Estimated by a model fitted to DFT

IrSi(010)/Tm(10-11) stack
functional: ML-predicted r²SCAN+rVV10
work of separation: 4.06 J/m^2

TiSe2(0001)/Pt3Si(110) stack
functional: ML-predicted r²SCAN+rVV10
work of separation: 1.05 J/m^2

P-3m1 MgI2(0001) on P4/nmm BaZrN2(001)
functional: ML-predicted r²SCAN+rVV10
work of separation: 0.29 J/m^2

NbSe2(0001)/Mo2N(001) stack
functional: ML-predicted r²SCAN+rVV10
work of separation: 1.99 J/m^2